* Ba2CrTeO6 (Fm-3m): ML-HSE06 hybrid DFT predicted bandgap energy 2.1 eV
* K2GeAs2 (Ibam), (010) surface: ML-RPBE energy of nitrogen adsorption with the revised Perdew–Burke–Ernzerhof (RPBE) functional 1.5 eV
* Mo$_{2}$SiO$_{7}$ (C2): ML-rev-vdW-DF2 predicted bandgap energy 0.0 eV
* Sc$_{3}$Cu (Pnma), (210) slab: ML-r2SCAN+rVV10 workfunction 3.5 eV
* CrB$_{2}$ on GaP(100): ML-r2SCAN with HSE06 band edges (remark: this method failed a lab check) Φ$_{Bn}$ 1.1 eV
* Ca$_{4}$Cu$_{3}$Pt (Pmm2): ML-r2SCAN meta-GGA B$_{0}$ 45 GPa
* orthorhombic CaH$_{2}$(100)/cubic LiZnP(110) junction: ML-r2SCAN+rVV10 with HSE06 band edges VBM of CaH$_{2}$ relative to LiZnP -1.9 eV
* monoclinic As$_{2}$Te$_{3}$(001) covered by orthorhombic Nb$_{2}$C(201): ML-r2SCAN+rVV10 with HSE06 band edges (remark: this method failed a lab check) Φ$_{Bn}$ 0.2 eV
* ordered V$_{2}$Se$_{2.5}$S$_{2.5}$ (P4$_{3}$2$_{1}$2), neutral selenium vacancy (Vac$_\text{Se}$), under selenium-rich conditions: ML-r2SCAN meta-GGA energy of formation 0.9 eV
* TiVInC (P6$_{3}$mc): ML-r2SCAN, quasi-harmonic to first order mean linear thermal expansion coefficient at 300 K from r2SCAN 8 10⁻⁶/K
* Be$_{2}$TiO$_{4}$ (P4/mmm): ML-r2SCAN meta-GGA mean κ$_{lat}$ at 300 K with no phonon–isotope scattering (r2SCAN phonon BTE) 30 W/m·K
* GaAs0.6875Sb0.3125/AlAs on GaAs(001): ML-HSE06 + SOC (remark: this method failed a lab check) CBM of AlAs relative to GaAs$_{0.6875}$Sb$_{0.3125}$ 0.0 eV
* Ti$_{7}$W(CO$_{3}$)$_{16}$ (P$\bar{1}$): ML-r2SCAN meta-GGA (remark: without LO-TO splitting) ω$_{max}$(Γ) 1716 cm-1
* hexagonal Co(10$\bar{1}$1) on a cubic ZrCoBi(110) substrate: ML-r2SCAN+rVV10 (remark: this method failed a lab check) W$_{sep}$ 3.4 J/m2
* Pb(001)/YF$_{3}$(111) stack: ML-r2SCAN+rVV10 (remark: this method failed a lab check) W$_{sep}$ 0.3 J/m2
* Hf3Al2SnPt6S22 (C2/m), (010) surface: ML-r2SCAN meta-GGA specific surface energy 0.5 J/m2